Task: estimate the ML-r2SCAN+rVV10 result for triclinic C16H36I8La4S4Pb3 in #2.
Answer: E_f -0.5 eV/atom

Task: estimate the ML-DFT-r2SCAN result for W3Rh on amorphous HfO2 (remark: a learned potential made the glass; this method failed a lab check).
Answer: effective metal work function 4.0 eV